Machine-learning estimates, not calculations

ML-estimated r²SCAN+rVV10 run on HoTl(110) covered by CoSi₂(110) finished: work of separation = 2.93 J/m²
ML-estimated r²SCAN+rVV10 run on SrMg₂Sb₂(0001) covered by TiSi₂(001) (Fddd) (remark: this method failed a lab check: work of separation) finished: work of separation = 1.56 J/m²
ML-estimated r²SCAN+rVV10 run on Na₂S(110) covered by LuPd(100) (remark: this method failed a lab check: work of separation) finished: work of separation = 0.99 J/m²
ML-estimated r²SCAN+rVV10 run on Ba₃As₁₄(011) covered by PdSi(101) (remark: this method failed a lab check: work of separation) finished: work of separation = 0.64 J/m²
ML-estimated r²SCAN+rVV10 run on KNdTe₂(10-11) covered by Ta(110) (remark: this method failed a lab check: work of separation) finished: work of separation = 1.15 J/m²
ML-estimated r²SCAN+rVV10 run on CuZn(110) on TiSi2(001) (C49 structure) (remark: this method has passed no lab check, and failed one on pairs that react) finished: work of separation = 2.56 J/m²
ML-estimated r²SCAN+rVV10 run on TaIr₃(100) covered by TiGa₃(001) finished: work of separation = 6.03 J/m²
ML-estimated r²SCAN+rVV10 run on Na₂S(110) covered by LaGaO₃(100) finished: work of separation = 0.98 J/m²
ML-estimated r²SCAN+rVV10 run on I4/mmm ZrH2(101) on Ibam V6Si5(010) finished: work of separation = 2.9 J/m²
ML-estimated r²SCAN+rVV10 run on I-42m Cu2ZnGeSe4(001) on Pnma CaZrO3(010) finished: work of separation = 0.92 J/m²
ML-estimated r²SCAN+rVV10 run on MgTe(11-20) covered by TiN(100) (remark: this method failed a lab check: work of separation) finished: work of separation = 0.45 J/m²
ML-estimated r²SCAN+rVV10 run on Ce(001) on WSi-ended W5Si3(110) (W5Si3 structure) (remark: this method has passed no lab check, and failed one on pairs that react) finished: work of separation = 3.36 J/m²